ML-r2SCAN+rVV10 gives Ag$_{9}$GaAl$_{2}$Ti$_{3}$Se$_{12}$ (R3m) an effective mass (holes) of 1.69 mₑ.
ML-r2SCAN+rVV10 gives Rb3Zn3NpS8 (R-3m) an effective mass (holes) of 2.55 mₑ.
ML-r2SCAN+U predicts that V$_{2}$MnF$_{12}$ (R-3) has an effective mass (holes) of 14.3 mₑ.
ML-r2SCAN+rVV10 predicts that C$_{2}$H$_{2}$N$_{6}$ (P2$_{1}$/c) has an effective mass (holes) of 6.3 mₑ.
ML-r2SCAN+U+rVV10 predicts that GaCu4Te2Cl16 (P4/mbm) has an effective mass (holes) of 9.0 mₑ.
ML-HSE06 with spin-orbit coupling where it matters, averaged at 300 K, over all directions gives In$_{2}$HgTe$_{4}$ (I-4) a ⟨m$_{h}$*⟩ (HSE06) of 0.42 mₑ.
ML-r2SCAN+rVV10 gives SnTa$_{2}$Ba$_{2}$F$_{18}$ (Imm2) an effective mass (holes) of 22.2 mₑ.
ML-r2SCAN+rVV10 predicts that Cs3K17H2Cl22 (C2/m) has an effective mass (holes) of 18.1 mₑ.
ML-DFT-r2SCAN gives Ag$_{2}$Tl$_{2}$SeS$_{3}$O$_{16}$ (Pmmn) an effective mass (holes) of 8.0 mₑ.
ML-r2SCAN+U gives VZr$_{2}$Ba$_{3}$O$_{9}$ (C2/m) an effective mass (holes) of 5.7 mₑ.
ML-HSE06 with spin-orbit coupling where it matters, averaged at 300 K, over all directions predicts that ordered Cd$_{0.75}$Zn$_{0.25}$Te (P-43m) has a ⟨m$_{h}$*⟩ (HSE06) of 0.53 mₑ.
ML-r2SCAN+U gives Ga$_{2}$NiSe$_{4}$ (P4$_{1}$22) an effective mass (holes) of 1.27 mₑ.